A fitted model's guesses for known or invented materials.

1. Os3Ir7Al11 (space group Cmmm): ML-DFT-r2SCAN ΔE_f -0.91 eV per atom
2. Ge/Si0.5Ge0.5 on GaAs(001): ML-HSE06+SOC (remark: this method failed a lab check) CBM of the second layer relative to the first layer -0.27 eV
3. film of AuGa2 on AlN(0001): ML-DFT-r2SCAN energy per unit interface area 1.67 J m-2
4. Li3GdMoI3BrO16 (space group C2): ML-DFT-r2SCAN ΔE_f -1.26 eV per atom
5. CeMgGa4 (space group F-43m): ML-DFT-r2SCAN (remark: without LO-TO splitting) maximum zone-center phonon frequency (no LO-TO splitting) 224 cm-1
6. film of ScIn3 on AlGaSb2(001): ML-DFT-r2SCAN energy per unit interface area 0.34 J m-2
7. K2CeAcSe4 (space group P2/m): ML-r²SCAN+rVV10 ΔE_f -2.06 eV per atom
8. amorphous As51Sr49 oxide: an ML model of a learned potential ρ_mass 4.18 g/cc
9. InAsP (P content 18.75%)/Cd0.3125Mg0.6875Se0.625Te0.375 heterostructure, coherently strained to (001)-oriented InP: ML-HSE06+SOC (remark: this method failed a lab check) VBM of the first layer relative to the second layer 0.69 eV
10. Mg2CdTeS2 (space group Cmc21): ML-DFT-HSE06 predicted E_gap 3.10 eV
11. amorphous Ge95Ta5 oxide: an ML model of a learned potential ρ_mass 3.34 g/cc
12. Ti4GaB6 (201) surface (space group Cmmm): ML-DFT-r2SCAN surface formation energy 2.71 J m-2